{"compound": "Ba8Co3NiF24", "space_group": "#6", "method": "ML-r2SCAN+U", "effective mass of electrons [m₀]": 39}
{"compound": "In0.375Al0.625As0.625P0.375/Ge on InP(001)", "method": "ML-HSE06+SOC", "remark": "this method failed a lab check", "conduction band offset ΔEc (positive if lower in In0.375Al0.625As0.625P0.375) [eV]": -0.55}